Machine-learning estimates, not calculations

monoclinic ZrO2, first-neighbour pair formed by Hf on the Zr sublattice and substitutional K on the Zr site / ML-HSE06 (remark: shallow levels aren't counted) / (-1/-3) level measured from the valence band maximum 1.79 eV
monoclinic HfO2, single Nb atom replacing Hf next to one Cd atom in place of a host Hf atom / estimated HSE06 / binding energy of the neutral pair 3.12 eV
HfZrO4 (Pc), Sc substituting for Hf next to interstitial Be, an ordered alloy / surrogate HSE06 / binding energy (Fermi level at mid-gap) 0.72 eV
4H-SiC (P63mc), Ga on C's site next to Li on Si's site / ML-HSE06 / binding energy (positive if they attract) (Ga_C(+2) + Li_Si(0) → Ga_C–Li_Si(+2)) 3.28 eV
α-Al2O3, La occupying one Al site paired with Fe on the Al sublattice at nearest-neighbour distance / estimated HSE06 (remark: shallow levels aren't counted) / 0/-1 level, VBM-referenced 4.3 eV
beta-Ga2O3, first-neighbour pair formed by the Si_Ga substitutional defect and substitutional B on the Ga site / ML-HSE06 (remark: shallow levels aren't counted) / +2/+1 ionization level above the VBM 0.38 eV
bixbyite In2O3, C at a site normally held by In in the first coordination shell of Se occupying one O site / ML-predicted HSE06 / complex binding energy with E_F at the conduction band's bottom 1.54 eV
α-quartz SiO2 (P3221), Cu interstitial paired with a K atom at an interstitial site / ML-HSE06 / binding energy of the neutral pair 4.17 eV